1. VCo₂Te₂PtO₁₂ (space group P4₂mc): ML-r²SCAN+U shifted to the HSE06 gap refractive index at 589 nm (across c) 2.58
2. CoOs₂Br₄ (space group I4̄2m): ML-r²SCAN+U+rVV10 shifted to the HSE06 gap refractive index at 589 nm (across c) 2.97